# Predictions of a model fitted to DFT (not calculations)

With ML-r2SCAN+rVV10, we obtain for monoclinic AlAsIn2Se3 in Cm (at 300 K) a lattice thermal conductivity (kL) of 4.8 W/m-K.

Calculations on orthorhombic AsCsHfO5 in P212121 with ML-r2SCAN+U and HSE06 yield an effective g33 along the optimum direction of 14 mV m/N.

With ML-r2SCAN+rVV10, we obtain for amorphous In3Se81Te16 (remark: a learned potential made the glass) an average coordination number of 2.1.

Calculations on monoclinic Al2Ta3 in P21/m with ML-DFT (r2SCAN) yield a second-order elastic constant C66 of 105.3 GPa.

Calculations on rhombohedral As2Ge2S5 in R3m with ML-r2SCAN+rVV10 yield a formation energy per atom including spin-orbit coupling of -0.13 eV per atom.

With ML-DFT (r2SCAN), we obtain for orthorhombic Pd3Rh2Sc in Cmmm a ρλ figure of merit along the worst transport axis of 13.1 ×10⁻¹⁶ Ω m².

With ML-DFT (r2SCAN), we obtain for monoclinic O6SiZr2 in P21/c a volumetric mass density of 5.10 g/cm3.

With ML-DFT (r2SCAN), we obtain for monoclinic Dy3Rh7Si4 in C2/m an interband ε2 at 0.5 eV of 57.

Calculations on orthorhombic AlBa2O5Sc in Ima2 with ML-r2SCAN shifted to the HSE06 gap yield an ideal solar cell efficiency for a 0.5 μm thick absorber with direct absorption only of 0.0 %.

Calculations on the (130) surface of Ca2ZnSb2 in Ibam (from the bulk band edges) with ML-hybrid DFT (HSE06) yield an electron affinity χ of 3.08 eV.

Calculations on rhombohedral Ac2CdO6Zr in R3 with ML-r2SCAN shifted to the HSE06 gap yield a birefringence in the long-wavelength limit of 0.040.

Calculations on tetragonal As2CdSn in I-42d with ML-DFT (r2SCAN) yield a largest gap in the vibrational density of states (VDOS) of 15 cm^-1.

With ML-r2SCAN shifted to the HSE06 gap + spin-orbit coupling, we obtain for triclinic BeBiBr9Cs3Rb in P-1 a n∞ of 1.87.

Calculations on rhombohedral Ru5Si10V3Y10Zr2 in R-3m with ML-DFT (r2SCAN) yield a ρλ product along the best axis of 27.5 ×10⁻¹⁶ Ω m².

Calculations on rhombohedral O12SrTa8 in R-3 with ML-DFT (r2SCAN) yield a volume per atom of 12.8 A^3/atom.

With ML-HSE06+D3, we obtain for monoclinic AgAsO5Ru in C2/c a predicted minimum direct energy gap of 1.94 eV.